Surrogate-model predictions

ML-predicted HSE06 run on 3C-SiC (F-43m), Ge_Si-S_C pair finished: complex binding energy with E_F at the conduction band's bottom = -0.09 eV
ML-predicted HSE06 run on polar orthorhombic HfO2, Ca on the Hf site beside Al on the Hf site (remark: shallow levels aren't counted) finished: thermodynamic charge transition level (+1/0) from the valence band = 0.69 eV